{"formula": "Li6PS5At", "sg": "Cc", "xc": "ML-DFT-r2SCAN", "estimated VBM–CBM gap [eV]": 2.5}
{"formula": "RaLaFeNbO6", "sg": "P21", "xc": "ML-r2SCAN+U", "estimated VBM–CBM gap [eV]": 2.1}
{"formula": "Ca8Mg5AlGa2Ru", "sg": "P2_1", "xc": "ML-DFT-r2SCAN", "estimated VBM–CBM gap [eV]": 0.0}
{"formula": "NiNb4O4", "sg": "Pbam", "xc": "ML-r2SCAN+rVV10", "estimated VBM–CBM gap [eV]": 0.0}
{"formula": "Zr8C4O3", "sg": "R-3m", "xc": "ML-DFT-r2SCAN", "estimated VBM–CBM gap [eV]": 0.0}
{"formula": "Zr18Fe3Cu2Si4", "sg": "P-62m", "xc": "ML-DFT-r2SCAN", "estimated VBM–CBM gap [eV]": 0.0}
{"formula": "Ba3CdCoSc2As2O5", "sg": "I-4m2", "xc": "ML-DFT-r2SCAN", "estimated VBM–CBM gap [eV]": 0.7}
{"formula": "Ba2BiTaO6", "sg": "Fm-3m", "xc": "ML-DFT-r2SCAN", "estimated VBM–CBM gap [eV]": 3.0}